Estimated by a model fitted to DFT

Within ML-estimated HSE06, C diffusing interstitially in wurtzite ZnO [P6₃mc] (q = -2) is found to have a migration barrier of 1.58 eV. Within ML-predicted HSE06, a nearest-neighbor Vac_Al–Vac_Al pair in theta-Al₂O₃ is found to have a binding energy (positive if they attract) (between neutral defects) of 1.12 eV.